# Neural-network predictions (not first-principles results)

ML-r²SCAN with HSE06 band edges gives Br incorporated on the Se sublattice in RuSe2 (Pa-3) (remark: further charges may be stable) a (+/0) CTL above the VBM of 1.13 eV.

ML-DD-RSH-CAM gives Sn incorporated on the In sublattice in chalcopyrite InAgTe2 (remark: further charges may be stable) a (+/0) CTL above the VBM of 1.05 eV.

ML-r²SCAN+rVV10 with HSE06 band edges predicts that Nd on Cd's site in Cd2Ge2As3P (C2) (remark: further charges may be stable; 4f levels left out) has a (+/0) CTL above the VBM of 0.79 eV.

ML-r²SCAN with HSE06 band edges gives a vanadium vacancy defect in VCa2N3 (C2/c) (remark: further charges may be stable) a (+/0) CTL above the VBM of 1.78 eV.

ML-r²SCAN with HSE06 band edges gives Pm incorporated on the Na sublattice in VMgNaO4 (Pnma) (remark: further charges may be stable; 4f levels left out) a (+/0) CTL above the VBM of 4.40 eV.

ML-DD-RSH-CAM predicts that an O vacancy defect in BAsO4 (P-1) (remark: further charges may be stable) has a (+/0) CTL above the VBM of 3.53 eV.

ML-HSE gives S on Sb's site in LaSbS4 (I-4) (remark: further charges may be stable) a (+/0) CTL above the VBM of 1.17 eV.

ML-r²SCAN with HSE06 band edges predicts that I incorporated on the S sublattice in FeAsS (P21/c) (remark: further charges may be stable) has a (+/0) CTL above the VBM of 0.87 eV.

ML-HSE gives an O vacancy defect in MgGeO3 (R3c) (remark: further charges may be stable) a (+/0) CTL above the VBM of 3.24 eV.

ML-r²SCAN+rVV10 with HSE06 band edges predicts that a Si-on-P antisite defect in GaCa2SiP (P21/m) (remark: further charges may be stable) has a (+/0) CTL above the VBM of 0.10 eV.

ML-r²SCAN with HSE06 band edges predicts that a Sb-on-Y antisite defect in Y3SbO7 (P-1) (remark: further charges may be stable) has a (+/0) CTL above the VBM of 2.46 eV.

ML-DD-RSH-CAM predicts that Ho incorporated on the Sr sublattice in ZnCaSrP2 (Cmc21) (remark: further charges may be stable; 4f levels left out) has a (+/0) CTL above the VBM of 1.15 eV.

ML-DD-RSH-CAM predicts that an O vacancy defect in FeBiBa4O8 (Cmmm) (remark: further charges may be stable) has a (+/0) CTL above the VBM of 2.14 eV.

ML-r²SCAN with HSE06 band edges gives Al incorporated on the Zn sublattice in ordered ZnTe0.125Se0.875 (F-43m) (remark: further charges may be stable) a (+/0) CTL above the VBM of 2.10 eV.

ML-r²SCAN with HSE06 band edges predicts that Nb incorporated on the H sublattice in NaPO3NH3 (P63) (remark: further charges may be stable) has a (+/0) CTL above the VBM of 4.07 eV.

ML-HSE predicts that an Al vacancy defect in monoclinic GdAl3B4O12 (C2) (remark: further charges may be stable) has a (+/0) CTL above the VBM of 1.13 eV.